Q: What does ML-r²SCAN give for thallium in aluminum at 750 K?
A: The free energy of segregation to grain boundaries is -0.74 eV.

Task: estimate the ML-r²SCAN result for Cd in Au at 500 K.
Answer: free energy of segregation to grain boundaries -0.24 eV

Task: estimate the ML-r²SCAN result for iron in aluminum at 900 K.
Answer: free energy of segregation to grain boundaries -0.34 eV

Q: What does ML-r²SCAN give for iodine in gold at 650 K?
A: The free energy of segregation to grain boundaries is -0.68 eV.

Q: What does ML-r²SCAN give for F in Co at 650 K?
A: The free energy of segregation to grain boundaries is -1.28 eV.

Task: estimate the ML-r²SCAN result for hydrogen in silver at 550 K.
Answer: free energy of segregation to grain boundaries 0.00 eV

Task: estimate the ML-r²SCAN result for bismuth in copper at 600 K.
Answer: free energy of segregation to grain boundaries -1.03 eV

Task: estimate the ML-r²SCAN result for Zr in hcp Co at 650 K.
Answer: free energy of segregation to grain boundaries -0.89 eV

Q: What does ML-r²SCAN give for Br in Cu at 700 K?
A: The free energy of segregation to grain boundaries is -1.12 eV.

Task: estimate the ML-r²SCAN result for iodine in platinum at 550 K.
Answer: free energy of segregation to grain boundaries -1.04 eV

Task: estimate the ML-r²SCAN result for nickel in gold at 450 K.
Answer: free energy of segregation to grain boundaries -0.15 eV

Q: What does ML-r²SCAN give for Br in Ag at 700 K?
A: The free energy of segregation to grain boundaries is -0.51 eV.

Task: estimate the ML-r²SCAN result for Be in Ni at 700 K.
Answer: free energy of segregation to grain boundaries -0.38 eV

Q: What does ML-r²SCAN give for scandium in titanium at 850 K?
A: The free energy of segregation to grain boundaries is -0.11 eV.

Q: What does ML-r²SCAN give for the Se impurity in HCP Co at T = 800 K?
A: The free energy of segregation to grain boundaries is -0.70 eV.

Q: What does ML-r²SCAN give for calcium in titanium at 400 K?
A: The free energy of segregation to grain boundaries is -0.36 eV.

Q: What does ML-r²SCAN give for C in Mo at 550 K?
A: The free energy of segregation to grain boundaries is -2.27 eV.

Q: What does ML-r²SCAN give for mercury in tungsten at 450 K?
A: The free energy of segregation to grain boundaries is -1.79 eV.

Q: What does ML-r²SCAN give for beryllium in copper at 500 K?
A: The free energy of segregation to grain boundaries is -0.41 eV.

Task: estimate the ML-r²SCAN result for cadmium in copper at 900 K.
Answer: free energy of segregation to grain boundaries -0.49 eV

Q: What does ML-r²SCAN give for fluorine in aluminum at 750 K?
A: The free energy of segregation to grain boundaries is -0.73 eV.

Q: What does ML-r²SCAN give for fluorine in molybdenum at 900 K?
A: The free energy of segregation to grain boundaries is -2.62 eV.

Q: What does ML-r²SCAN give for N in Ta at 400 K?
A: The free energy of segregation to grain boundaries is -1.34 eV.

Q: What does ML-r²SCAN give for technetium in aluminum at 550 K?
A: The free energy of segregation to grain boundaries is -0.28 eV.

Task: estimate the ML-r²SCAN result for Al in W at 650 K.
Answer: free energy of segregation to grain boundaries -0.55 eV

Task: estimate the ML-r²SCAN result for the Zn impurity in HCP Co at T = 700 K.
Answer: free energy of segregation to grain boundaries -0.13 eV

Task: estimate the ML-r²SCAN result for beryllium in aluminum at 750 K.
Answer: free energy of segregation to grain boundaries -0.37 eV

Q: What does ML-r²SCAN give for antimony in copper at 600 K?
A: The free energy of segregation to grain boundaries is -0.73 eV.

Q: What does ML-r²SCAN give for thallium in platinum at 600 K?
A: The free energy of segregation to grain boundaries is -0.45 eV.

Task: estimate the ML-r²SCAN result for phosphorus in titanium at 850 K.
Answer: free energy of segregation to grain boundaries -0.66 eV

Q: What does ML-r²SCAN give for manganese in silver at 550 K?
A: The free energy of segregation to grain boundaries is -0.01 eV.

Q: What does ML-r²SCAN give for hydrogen in ruthenium at 800 K?
A: The free energy of segregation to grain boundaries is -0.49 eV.